Estimates for ideal, clean interfaces

Task: estimate the estimated r2SCAN+rVV10 result for Fm-3m Ag(110) on P21/m ZrTe3(001).
Answer: work of separation 1.11 J/m²

Q: What does estimated r2SCAN+rVV10 give for tetragonal Cu2ZnSiTe4(110) on a cubic C(110) substrate?
A: The work of separation is 1.1 J/m².

Task: estimate the estimated r2SCAN+rVV10 result for hexagonal TiB2(0001) on a tetragonal MoO2(100) substrate.
Answer: work of separation 4.44 J/m²

Q: What does estimated r2SCAN+rVV10 give for tetragonal PdHg(111) on an orthorhombic FeAl3Si2(001) substrate?
A: The work of separation is 3.47 J/m².